These calculated values have been blurred a little, so none is exact.

As for the orthorhombic In₄Te₃(010)/tetragonal KN₃(001) interface, the VBM of In₄Te₃ relative to KN₃ with approximate r2SCAN+rVV10 with HSE06 band edges comes out at 2.64 eV.
Turning to crystalline TaTiN2 on amorphous HfSiO4 with 4.5 O/nm² between them (remark: a learned potential made the glass), the approximate r2SCAN unrelaxed W_sep amounts to 3.3 J/m².
For interstitial Cl diffusion in CdTe (No. 216, zinc-blende, singly positive), the energy barrier for three-dimensional migration at the approximate r2SCAN level of theory is about 0.57 eV.
The short answer is that the approximate HSE06+SOC VBM of Zn₀.₂₅Mg₀.₇₅Se₀.₇₅Te₀.₂₅ relative to CdS₀.₆₂₅Se₀.₃₁₂₅Te₀.₀₆₂₅ for the interface of Zn₀.₂₅Mg₀.₇₅Se₀.₇₅Te₀.₂₅ with CdS₀.₆₂₅Se₀.₃₁₂₅Te₀.₀₆₂₅, strained to GaSb (001) is 0.0 eV.
The approximate HSE06 value of the energy of an interstitial in Si away from the interface, relative to the main interface site for Br as an interstitial at the interface of Ge on Si(111) (1.95×10¹⁴ per cm²) (remark: another sort of site lies lower) is about 0.5 eV.
